Estimated by a model fitted to DFT

| Formula | Symmetry | System | Method | Remark | Result |
|---|---|---|---|---|---|
| θ-alumina | - | complex of substitutional Ti on the Al site and substitutional F on the O site | ML-estimated HSE06 hybrid DFT | - | binding energy of the complex (positive = bound) for F_O⁺¹ + Ti_Al⁰ -> (F_O–Ti_Al)⁺¹ 0.16 eV |
| zinc-blende indium phosphide | F-43m, no. 216 | complex of interstitial Mn and substitutional Sn on the In site | estimated HSE06 hybrid DFT | - | binding energy of the complex (positive = bound) for neutral pair from neutral constituents 0.1 eV |
| CuAu-I ordered InGaAs2 | P-4m2 | B on Ga's site next to Zn on Ga's site, an ordered alloy | ML-predicted HSE06 hybrid DFT | - | binding energy of the complex (positive = bound) for neutral pair from neutral constituents 0 eV |
| IGZO | P2/m, no. 10 | complex of substitutional Y on the Zn site and substitutional Te on the O site, an ordered alloy | ML-HSE06 hybrid DFT | shallow levels aren't counted | trap level Et − Ev (+5/+3) 0.1 eV |